crystal	symmetry	theory	result
RbLiY2ZnCuTe6	P1	ML-r²SCAN+rVV10	bulk modulus under hydrostatic loading 27 GPa
La6Ir5Sb	P2/m	ML-DFT (r2SCAN)	C12 71 GPa
ZnInSb2	C2/m	ML-r²SCAN+rVV10	ε_2 at 1.25 eV excluding the intraband (Drude) term 25.2
TlAcO3	P-31c	ML-r²SCAN and r²SCAN+rVV10	sub-gap reflectivity R 0.145